# Machine-learning estimates for known or invented materials

Crystal; Symmetry; Case; Method; Remark; Result
Ag3Cr in contact with a-ZrO2; -; -; ML-r2SCAN; "a learned potential made the glass; this method failed a lab check"; effective work function 4.02 eV
amorphous Ga40Se35S25; -; -; ML-r2SCAN+rVV10; a learned potential made the glass; tensile modulus 40.0 GPa
MgBeSn2As4; I-4; Sb on Sn's site; an ML model of the study of a defect (r2SCAN+rVV10, against HSE06's band edges); further charges may be stable; defect formation energy at mid-gap under the most favorable growth conditions 0.77 eV
VNi3–CdZnTe2 (001) interface; -; -; ML-r2SCAN with HSE06 band edges; this method failed a lab check; n-type barrier height 0.87 eV
Mn3Sn3Se2O16; P1, No. 1; -; ML-HSE06; -; estimated band gap 1.74 eV
R-3m SrSn2As2(0001) on I-43d Sc4C3(110), fit 2; -; -; ML-r2SCAN+rVV10 with HSE06 band edges; this method failed a lab check; n-type barrier height 0.78 eV
Rb2Y4Cu4Se9; C2/m, No. 12; (20-1) surface plane, from the bulk band edges; ML-r2SCAN; -; ionization potential (IP) 3.53 eV
copper containing dissolved bromine at 650 kelvin; -; -; ML-r2SCAN; -; free energy of grain boundary segregation -1.13 eV